Ga (010) on LaScO3 (010) by ML-r2SCAN+rVV10 (remark: this method failed a lab check) -> work of separation W_sep 1.34 J m⁻²
Cu3Au (111) on La-terminated La2SiO5 (010) by ML-r2SCAN+rVV10 (remark: this method failed a lab check) -> work of separation W_sep 0.86 J m⁻²
CuPd (110) on MoB2 (01−12) by ML-r2SCAN+rVV10 (remark: this method failed a lab check) -> work of separation W_sep 3.55 J m⁻²
RuAl (110) on N-terminated Ti3AlN (001) by ML-r2SCAN+rVV10 (remark: this method failed a lab check) -> work of separation W_sep 3.62 J m⁻²
Ta (110) on LaAlO3 (10−10) by ML-r2SCAN+rVV10 (remark: this method failed a lab check) -> work of separation W_sep 1.84 J m⁻²
Co (0001) on BaF2 (111) by ML-r2SCAN+rVV10 (remark: this method failed a lab check) -> work of separation W_sep 0.55 J m⁻²
Sb (0001) on NiSi (011) by ML-r2SCAN+rVV10 (remark: this method failed a lab check) -> work of separation W_sep 0.99 J m⁻²
Rh (111) on RhSi (110) by ML-r2SCAN+rVV10 (remark: this method failed a lab check) -> work of separation W_sep 4.14 J m⁻²
Tl(0001) on WO3(001) (monoclinic tungsten trioxide structure) by ML-r2SCAN+rVV10 (remark: this method failed a lab check) -> work of separation W_sep 0.70 J m⁻²
Tl (0001) on Ta2Si (101) by ML-r2SCAN+rVV10 (remark: this method failed a lab check) -> work of separation W_sep 1.86 J m⁻²
CuAu (101) on Ti-terminated Ti2AlC (0001) by ML-r2SCAN+rVV10 (remark: this method failed a lab check) -> work of separation W_sep 4.24 J m⁻²
V (110) on NiGe (210) by ML-r2SCAN+rVV10 (remark: this method failed a lab check) -> work of separation W_sep 3.72 J m⁻²
Cr(110) on Ta-ended Ta2B(001) (CuAl2 structure) by ML-r2SCAN+rVV10 (remark: this method failed a lab check) -> work of separation W_sep 4.64 J m⁻²
Ir (111) on NiSi2 (111) by ML-r2SCAN+rVV10 (remark: this method failed a lab check) -> work of separation W_sep 3.98 J m⁻²
Tl(0001) on SrHfO3(001) (orthorhombic perovskite structure) by ML-r2SCAN+rVV10 (remark: this method failed a lab check) -> work of separation W_sep 0.60 J m⁻²
Zn (0001) on B-terminated TiB2 (0001) by ML-r2SCAN+rVV10 (remark: this method failed a lab check) -> work of separation W_sep 2.42 J m⁻²